At the ML-HSE06 with spin–orbit coupling level, InAs0.9375Sb0.0625/AlP on InAs(001) (remark: this method failed a lab check) shows an electron barrier from the first layer into the second of 0.48 eV. According to ML-r²SCAN+rVV10 with HSE06 band edges, SrO(100) (Fm-3m)/SiSe₂(010) (Ibam) has a valence offset (film less substrate) of 1.21 eV. According to ML-r2SCAN, Ba₅Si₂N₆ in P2₁2₁2₁ has a bulk modulus of 69 GPa. At the ML-r²SCAN+rVV10 level, 2L-Li₂Hf(OH)₆ (remark: this method failed a lab check) shows a work of separation of 0.504 J/m². According to ML-HSE06, HfTiTe in Pnma has a predicted band gap of 0.00 eV. According to ML-r²SCAN+U, Bi₂Pu₂O₇ in Imma (calculated at 300 K) has an isotopically pure lattice thermal conductivity of 1.51 W/(m K). According to ML-r²SCAN+D3, a-Te₀.₆Si₀.₁₅As₀.₁₄Sb₀.₁₁ (remark: a learned potential made the glass) has a formation energy of 0.04 eV/atom. According to ML-r2SCAN, La₂CoPt in P2/m has a plasma frequency of 2.96 eV. According to ML-r²SCAN+rVV10, Pmc21 AlGaN2(110) [wurtzite (10-10)] on Ia-3 Gd2O3(110) (remark: this method failed a lab check) has a work of separation of 2.19 J/m². According to ML-r2SCAN, amorphous silicon-nitrogen-hydrogen (38 at.% Si, 34 at.% N and 28 at.% H, 2.210 g/cc) (remark: a learned potential made the glass) has a static dielectric constant of 6.65. According to ML-r2SCAN, Bi2Se2Te in Ima2 has a formation energy of -0.34 eV/atom. According to ML-r²SCAN+rVV10, Li₄SnTe₄ in Pnma (remark: without LO-TO splitting) has a highest zone-center phonon of 349 cm-1. According to ML-r²SCAN+rVV10, TaAg₂As₂ in R-3m has a formation energy of -0.13 eV/atom. At the ML-r²SCAN+rVV10 with HSE06 band edges level, Fm-3m HoTe(100) on P63/mmc BaAgAs(10-10) (remark: this method failed a lab check; 4f levels left out) shows an electron barrier of 0.26 eV. According to ML-r²SCAN+rVV10, Al₄As₂Se₃ in Pnma has a bulk modulus of 44.4 GPa. At the ML-RPBE level, the (110) surface plane of Co₂NGa in Fm-3m shows an adsorption energy of OH by RPBE of 0.02 eV. According to ML-HSE06, Lu₃SbSe₂ in P-3m1 has a predicted band gap of 0.00 eV. According to ML-r²SCAN+rVV10, the (001) surface plane of N₂O₃ in P2₁/c (from the bulk band edges) has an ionization potential of 7.58 eV. According to ML-r2SCAN, Y2ErV3Si2Ge in P63/mmc has a resistivity at 300 K of 106 μΩ cm. At the ML-r²SCAN+rVV10 with HSE06 band edges level, Fm-3m Au(111) on P41212 TeO2(101) (remark: this method failed a lab check) shows an electron barrier of 1.70 eV. At the ML-r2SCAN level, amorphous silicon titanium aluminum oxynitride (Ti/(Si+Ti+Al) = 0.38, Al/(Si+Ti+Al) = 0.13, N/(N+O) = 0.4) (remark: a learned potential made the glass) shows a static dielectric constant of 12.8. According to ML-HSE06, Hf₃Zr₉O₂₃ in P1 has a predicted band gap of 1.96 eV. At the ML-r²SCAN+rVV10 level, a Tl(10-10) (P6₃/mmc)/CaHBr(001) (P4/nmm) junction (remark: this method failed a lab check) shows a work of separation of 0.23 J/m². According to ML-r²SCAN with HSE06's shift, a-Si₀.₄₇Ba₀.₂₉Ti₀.₂₄O₁.₇₁ (remark: a learned potential made the glass; this method failed a lab check) has a predicted Tauc gap of 4.56 eV. At the ML model of a dielectric-dependent hybrid with spin–orbit coupling level, the junction between AgNbO₃ and KTa₀.₅Nb₀.₅O₃ on a (001) LaAl₀.₇₅Sc₀.₂₅O₃ substrate (remark: this method failed a lab check) shows a hole barrier from the first layer into the second of 1.11 eV. At the ML-r²SCAN+rVV10 level, a-Y₀.₄₂Zr₀.₂₃Hf₀.₂₁Ti₀.₁₄O₁.₇₉ (remark: a learned potential made the glass) shows a formation energy of -3.74 eV/atom. According to ML-HSE06, In2Ga4Se6S3 in I41md has an electronic permittivity of 5.20. At the ML-r²SCAN+rVV10 level, the (110) surface plane of FrNa₂TaSe₄ in I-42m shows a surface energy of 0.28 J/m2. At the ML-r²SCAN with HSE06 band edges level, S on the F site in YF₃ in P6₃/m (remark: further charges may be stable) shows a transition level above valence band (+1/0) of 3.93 eV. At the ML-r²SCAN+rVV10 level, a-Ge₀.₃₃Te₀.₃₂S₀.₂₅Sb₀.₁ (remark: a learned potential made the glass) shows a density of 4.72 g/cm³. At the ML-r2SCAN level, BiGa2I4 in P4/nnc shows a shear modulus of 5.4 GPa. According to ML-r2SCAN, HfNb₄Sb₄ in I4/m has a predicted band gap of 0.00 eV.